Wherever a method is named below, the value is a machine-learned estimate of what it would give, not a calculation or measurement. Some random noise has been added.

For the first-neighbour pair formed by one C atom in place of a host Si atom and a single Sc interstitial in SiGe (remark: all defects neutral), the defect-defect binding energy at the ML-estimated HSE06 level of theory is 1.0 eV.
Checked the ML-estimated HSE06 pairwise binding energy for a single Na interstitial adjacent to one Si atom in place of a host Ge atom in quartz-type GeO2 (remark: all defects neutral) and got 1.10 eV.
What does ML-estimated r2SCAN give for the work of separation (relaxed, with the impurity staying on whichever surface gives the lower energy) of Au(001) on VN(110) (rock salt structure) with 1.3e15 atoms/cm² of S trapped beneath the film (remark: not checked against measurements)? about 0.6 J/m².
The ML-estimated r2SCAN+rVV10 result for the relaxed work of separation of Na(110) in contact with TiO2-ended cubic perovskite-type SrTiO3(001) across an interface containing S at 1.56 monolayer coverage (remark: this method failed a lab check: a work of adhesion's change between two substrates) is 0.6 J/m².
For the segregation energy (negative when the best interface site is more stable than a site inside the semiconductor) for Al on the Si sublattice at the buried interface of Hf2Cu-covered Si(110) (remark: an idealized interface), the ML-estimated r2SCAN value is -1.3 eV.
Question: For GaAs containing H at a site normally held by As and a single Pd atom replacing Ga as nearest neighbours, what is the binding energy (energy released when two neutral defects form a neutral pair) in ML-estimated HSE06? Answer: 1.6 eV.
ML-estimated r2SCAN+rVV10 puts the relaxed work of adhesion for HfO2(001) (baddeleyite structure) coated with Ta(110), with 7.6e14 O atoms per square centimetre at the boundary (remark: this method failed a lab check: a work of adhesion's change between two substrates) at 2.24 J/m².
The defect-defect binding energy that ML-estimated HSE06 assigns to an extra Fe atom between lattice sites with Cl at a site normally held by O as its nearest neighbour in rock-salt MgO (remark: all defects neutral) is 0.79 eV.
